Estimates, from a fitted model

For each compound: ML-estimated hardness [GPa]; ML-estimated highest phonon frequency [cm⁻¹]
Pr₀.₅Lu₀.₅: 0.64, 121
Co₂Ni: 1.46, 273
BaAl₆: 3.82, 356
TaMoRuSi: 11.0, 358
SiPd₃: 4.63, 334
EuSB₄: 15.9, 1018
CeSi12: 7.3, 489
La₂Bi₂Si₃O₁₂: 6.4, 970
Ce3TaNbInO11: 7.9, 788
NbB12: 30.8, 1078
Cu1.1Pt0.83Hg0.14Bi0.8245Sb0.1455S2.96: 1.67, 355
CaMg(GeO₃)₂: 7.2, 878
SrAl2Ge2O8: 6.4, 958
Na₂PdAu₂: 1.74, 225